Approximate values from a learned model for materials that may not exist (not first-principles results)

According to ML-r2SCANh, K10Be2At2O13 in P2_1/c, no. 14 (remark: without LO-TO splitting) has a highest zone-center phonon frequency of 928 cm-1.
According to ML-r2SCAN+rVV10, the gallium tin sulfide Ga4SnS7 in Pc, no. 7 (remark: without LO-TO splitting) has a highest zone-center phonon frequency of 414 cm-1.